These calculated values have been blurred a little, so none is exact

[approximate HSE06] wurtzite GaN (space group P63mc), P atom occupying a N site beside As substituting for N: transition level above valence band (+2/+1) = 0.96 eV